These calculated values have been blurred a little, so none is exact

Formula  System  Method  Result
monoclinic HfO2  nearest-neighbour pair of one Sn atom in place of a host Hf atom and an interstitial N atom  approximate HSE06  ε(+2/+1) referenced to the valence band edge 2.04 eV
monoclinic ZrO2  nearest-neighbour pair of the V_O defect and the V_O defect  approximate HSE06  +3/+2 ionization level above the VBM 3.2 eV
Hf0.5Zr0.5O2 in hafnia's polar orthorhombic form, with Hf and Zr in alternate (001) planes  nearest-neighbour configuration of substitutional Ga on the Hf site and a vacancy left by a missing O atom  approximate HSE06  ε(-2/-3) referenced to the valence band edge 5.12 eV